Machine-learning estimates, not calculations

## orthorhombic NiGe(101) on a trigonal La2O3(0001) substrate
estimated r2SCAN+rVV10 results
remark: this method failed a lab check: work of separation
work of separation: 1.05 J m-2

## cubic Ge(110) on a hexagonal InGaO3(0001) substrate
estimated r2SCAN+rVV10 results
work of separation: 1.56 J m-2

## cubic TiRu(100) on an orthorhombic Fe3C(110) substrate
estimated r2SCAN+rVV10 results
work of separation: 4.54 J m-2

## Pm-3m MgPd(111) on Fd-3m Ti2C(111)
estimated r2SCAN+rVV10 results
work of separation: 3.58 J m-2

## tetragonal Nb3B2(100) on a cubic Au(110) substrate
estimated r2SCAN+rVV10 results
work of separation: 3.5 J m-2

## cubic YbHg(111) on a rhombohedral HgIn(11-20) substrate
estimated r2SCAN+rVV10 results
work of separation: 1.85 J m-2

## cubic FeRh(110) on a hexagonal CuI(11-20) substrate
estimated r2SCAN+rVV10 results
remark: this method failed a lab check: work of separation
work of separation: 1.22 J m-2

## orthorhombic SrCO3(001) on an orthorhombic LaInO3(110) substrate
estimated r2SCAN+rVV10 results
work of separation: 1.15 J m-2

## hexagonal Re(10-10) on a tetragonal FeF2(101) substrate
estimated r2SCAN+rVV10 results
remark: this method failed a lab check: work of separation
work of separation: 1.8 J m-2

## tetragonal In(110) on a cubic Mo(111) substrate
estimated r2SCAN+rVV10 results
work of separation: 2.92 J m-2

## Ir(111) bonded to NaTaO3(001)
estimated r2SCAN+rVV10 results
remark: this method failed a lab check: a work of adhesion's change between two substrates
work of separation: 1.03 J m-2

## orthorhombic BaZnF4(010) on a rhombohedral KPrS2(10-14) substrate
estimated r2SCAN+rVV10 results
work of separation: 0.6 J m-2